intermetallic TiRh$_{5}$Ga$_{4}$ (P4/mmm)
functional: ML-r2SCAN
interband ε2 (1.5 eV): 21.3

Mn2Cu14Si6Sn3Pt3 (P-62m)
functional: ML-r2SCAN
resistivity times mean free path: 22.0 ×10⁻¹⁶ Ω m²

lanthanum vanadium oxide LaV$_{3}$O$_{9}$ (P2$_{1}$/m), Mn dopant on a vanadium site, in the growth limit that most favours this defect
functional: ML-r2SCAN with HSE06 band edges
remark: further charges may be stable
formation energy with Fermi level at valence band top (charge 0): 1.77 eV

neodymium gallium chloride NdGaCl$_{4}$ (P$\bar{3}$1m)
functional: ML-r2SCAN+rVV10
electron mass (along c): 2.62 m_e